Please note that all values here are machine-learned estimates of the indicated method's results, not actual calculations or measurements. Some random noise has been added.

We consider the first-neighbour pair formed by the W interstitial and an interstitial Cl atom in C (Fd-3m), for which the ML-estimated HSE06 pair binding energy (energy of the isolated neutral defects minus that of the neutral pair) is 5.44 eV.
Using ML-estimated HSE06, we find that the neutral binding energy (referenced to the two isolated neutral defects, positive if pairing is favoured) for anatase TiO2 containing an interstitial H atom and C at a site normally held by O as nearest neighbours is about 2.81 eV.
What does ML-estimated HSE06 give for the association energy (energy released on pairing, with all species neutral) of a complex of the W interstitial and one P atom in place of a host Ga atom at nearest-neighbour separation in InGaAs2 (P-4m2)? about 2.4 eV.
The table lists the ML-estimated HSE06 neutral binding energy (referenced to the two isolated neutral defects, positive if pairing is favoured) for an interstitial Pd atom and an interstitial Pt atom on neighbouring sites in bixbyite Sc2O3 as 1.9 eV.
